Learned estimates of DFT results for possibly hypothetical materials:

According to ML-r2SCAN with HSE06 band edges, a film of ZrRu on AlGaN2(10-10) (remark: this method failed a lab check) has a Schottky barrier to the conduction band of 1.44 eV.

At the ML-r2SCAN with HSE06 band edges level, Sb vacancy in Zn2GeSiSb4 (I-4) (remark: further charges may be stable) shows an E(0/1-) - E_VBM of 0.13 eV.

According to ML-r2SCAN, Ca2MnIn2As2Te2 (P63/mmc) has a high-frequency dielectric constant ε_∞ (r2SCAN) of 10.1.

At the ML-r2SCAN level, ThLaB4C2 (Pbam, no. 55) shows an estimated energy gap of 0.00 eV.

At the ML-r2SCAN level, the (10-18) surface of BaSr3AlSn8 (P-3m1) shows a specific surface energy of 0.49 J/m2.

At the ML-r2SCAN level, ordered Hf0.5Zr0.5I4 (P2/c, no. 13) (remark: without LO-TO splitting) shows a highest Γ-point phonon frequency of 209 1/cm.

At the ML-r2SCAN level, Re2P on c-BN(001) shows an interface energy of 4.42 J/m2.

According to ML-r2SCAN+rVV10, CsGaFeBi (P-3m1) has a K_0 of 27.3 GPa.

According to ML-HSE06, the Ca6Ge2Si (110) surface (Immm, no. 71) (from the bulk band edges) has an E_vac − E_VBM of 2.83 eV.

According to ML-r2SCAN+D4, CuY2O4H (P1, no. 1) has an estimated energy gap of 1.62 eV.

At the ML-r2SCAN+rVV10 level, the Be2CaAs2 (110) surface (I-4, no. 82) shows a specific surface energy of 0.81 J/m2.

At the ML-r2SCAN level, Ni20Mg3SrP14 (R3, no. 146) shows an estimated energy gap of 0.00 eV.

At the ML-r2SCAN+U and HSE06 level, Mn2Ca3Si4O14 (C2/c, no. 15) shows a static ε_r of 10.4.

According to ML-r2SCAN, the ordered Ba0.5Ca0.5Si (100) surface (Amm2, no. 38) has a WF of 2.11 eV.

At the ML-HSE06 level, MoMn3Ga2C2 (P3m1) shows an estimated energy gap of 0.00 eV.

At the ML-HSE06 level, C12H12Br6N6Re (P-1, no. 2) shows an estimated energy gap of 2.61 eV.

At the ML-r2SCAN, quasi-harmonic to first order level, Sc8AlB8P3Ir16Rh4 (I-4m2) shows a r²SCAN orientation-averaged coefficient of linear thermal expansion at 300 K of 7.1 ×10⁻⁶ K⁻¹.

At the ML-r2SCAN level, Zn2SnO4 (P4122) shows an average linear thermal expansivity at T = 300 K of 7.3 ×10⁻⁶ K⁻¹.

According to ML-HSE06, Sr15BaGe16O48 (Fm-3m, no. 225) has an estimated energy gap of 2.06 eV.

At the ML-r2SCAN+rVV10 on a learned potential's paths level, V_As migration in AsTe (P-3m1, no. 164) (path: the easiest) shows a barrier height for migration of 1.37 eV.

According to ML-HSE06, Al3Li3Sb2Te2Br2 (P-4m2, no. 115) has an estimated energy gap of 2.14 eV.

At the ML-r2SCAN+U level, Ca2NiCuGe4O12 (C2) (at 300 K) shows a lattice contribution to thermal conductivity in the isotopically pure limit of 3.04 W/(m·K).

At the ML-r2SCAN+U level, CrSi3Sn4O8 (P63/mmc, no. 194) shows a rigidity modulus of 33.8 GPa.

According to ML-r2SCAN+rVV10, non-crystalline Nb0.4Ti0.39La0.21O2.095 (remark: a learned potential made the glass) has an elastic modulus of 91 GPa.

According to ML-r2SCAN with HSE06's shift, amorphous Lu61B39 oxynitride with 35% N (remark: a learned potential made the glass; this method failed a lab check) has an estimated Tauc band gap of 4.06 eV.

At the ML-r2SCAN level, a film of Lu5Si3 on silicon(111), with As segregated at the interface shows an interface energy of 0.29 J/m2.

According to ML-r2SCAN, Hf4Sc4Si2Tc2N9 (Cmcm, no. 63) has an estimated energy gap of 0.00 eV.

At the ML-r2SCAN level, the alumina–scandium interface, interfacial oxygen 4.5 nm⁻² (remark: a learned potential made the glass) shows an unrelaxed work of separation of 3.55 J/m2.

At the ML-HSE06 level, YRb2SbS4 (R-3m, no. 166) shows an ε_inf of 5.88.

At the ML-r2SCAN+rVV10 level, BaMn2Bi2 (I4/mmm) (remark: without LO-TO splitting) shows a highest Γ-point phonon frequency of 185 1/cm.

According to ML-r2SCAN with HSE06 band edges, a radium interstitial (Ra_i) in RaSb2O6 (P-31m, no. 162) (at the defect's most favorable μ limit) (remark: further charges may be stable) has a defect formation energy at mid-gap of 1.09 eV.

According to ML-r2SCAN with HSE06 band edges, a bromine substitutional on sulfur (Br_S) in PdHg3Mg8S12 (P1, no. 1) (at the defect's most favorable μ limit) (remark: further charges may be stable) has a defect formation energy at mid-gap of 0.55 eV.